Estimates, from a fitted model

For each compound: ML-estimated fundamental gap [eV]; ML-estimated bulk modulus [GPa]; ML-estimated formation energy [eV/atom]
Cs3As0.6P0.4W3O13 | 3.5 57 -2.3
Ba3NaTi2O6 | 1.5 92 -3.0
GaTe2Au | 0.73 49.9 -0.28
ErCr2BiO9 | 2.0 82 -2.1
Cu0.384K1.536O0.9N0.18 | 2.1 32.4 -1.2
RbScSe1.5S0.5O6 | 5.2 35.6 -2.1
BaBe2P2 | 1.2 66 -0.8
K4PtP2S8 (No. 2) | 2.0 20.0 -1.0
Al5K2ClO9 | 6.3 75 -3.1
V2K3TlSe12 | 1.3 19.8 -0.70
Bi2Se2.94Te0.06 | 0.39 40.3 -0.28
Cs4Cu3In9S17 | 2.1 34.3 -0.9
InP0.93As0.07 | 1.3 67 -0.35
Ba5Tb8Co4O21 | 2.2 128 -3.1
S0.33Se0.67 | 2.1 13.5 0.00
Nd3TlO6 | 3.1 135 -3.0
PtCdO3 | 1.8 190 -1.0
TlScO3 | 3.0 168 -2.4
K2RbSrI3O10 | 4.1 27.0 -1.3
Ag2.82Mn0.18O4 | 1.1 77 -0.25
PrSbS4 | 1.8 46.6 -1.1
B1.8In0.2O3 | 5.1 64 -2.6
Pr3MoI3O6 | 2.3 56 -2.7
CsSnAuS3 | 2.4 15.6 -0.71